crystal  space group  system  method  E_m [eV]
triclinic Be₁₂SiB₆  P1  vacancy-mediated beryllium self-diffusion, path: the easiest  ML-r2SCAN on a learned potential's paths  0.96
triclinic ordered Rb₃.₅Na₀.₅ZnO₃  P-1  vacancy-mediated oxygen self-diffusion, ion charge: -2, path: the easiest  ML-r2SCAN on a learned potential's paths  0.80
rhombohedral Li₈TaAs₇O₂₄  R3  vacancy-mediated lithium self-diffusion, ion charge: 1, path: the easiest  ML-HSE06 on a learned potential's paths  0.94
hexagonal BaRu₂Al₉  P6/mmm  vacancy-mediated barium self-diffusion, path: the easiest  ML-r2SCAN on a learned potential's paths  1.76
tetragonal Co₂ZnGeTe₄  I-4  interstitial cobalt diffusion, path: the easiest  ML-r2SCAN+rVV10 on a learned potential's paths  0.69
monoclinic Ce₂AlVO₆  P2₁/c  vacancy-mediated vanadium self-diffusion, ion charge: 2, path: the easiest  ML-r2SCAN on a learned potential's paths  2.57
triclinic BaGe₂O₄  P-1  vacancy-mediated oxygen self-diffusion, ion charge: -2, path: the easiest  ML-r2SCAN on a learned potential's paths  0.65
orthorhombic Cs₂MnNbSe₄  Fddd  vacancy-mediated cesium self-diffusion, ion charge: 1, path: the easiest  ML-r2SCAN+rVV10 on a learned potential's paths  0.47
cubic CuPt₃  Fm-3m  vacancy-mediated platinum self-diffusion, path: the easiest  ML-r2SCAN on a learned potential's paths  1.42
orthorhombic BaLa₂O₄  Pnma  vacancy-mediated oxygen self-diffusion, ion charge: -2, path: the easiest  ML-r2SCAN on a learned potential's paths  0.42
cubic MgW  Fd-3m  vacancy-mediated magnesium self-diffusion, path: the easiest  ML-r2SCAN on a learned potential's paths  0.42
Rb2NaCoCl6  Immm  Cl migration by the vacancy mechanism, charge: -1, path: the easiest  ML-r2SCAN+U+rVV10 on a learned potential's paths  0.62
orthorhombic LaAuSe₃  Pbcm  vacancy-mediated lanthanum self-diffusion, ion charge: 3, path: the easiest  ML-HSE06 on a learned potential's paths  1.67
rhombohedral ordered Hg₀.₅Zn₀.₅Se  R3m  vacancy-mediated zinc self-diffusion, ion charge: 2, path: the easiest  ML-HSE06 on a learned potential's paths  1.08
orthorhombic ordered Sc₀.₅Al₀.₅N  Pmc2₁  vacancy-mediated scandium self-diffusion, ion charge: 3, path: the easiest  ML-r2SCAN on a learned potential's paths  1.80
monoclinic CaLa₂Al₁₀O₁₉  C2  interstitial calcium diffusion, ion charge: 2, path: the easiest  ML-HSE06 on a learned potential's paths  1.74